Surrogate-model predictions

ML-estimated r²SCAN+rVV10 gives I4/mmm Sr3Ti2O7(001) on F-43m LiZnP(110) a work of separation of 1 J/m^2.

ML-estimated r²SCAN+rVV10 gives P-6m2 ZrTe(11-20) on P63/mmc Sr(10-11) a work of separation of 1.13 J/m^2.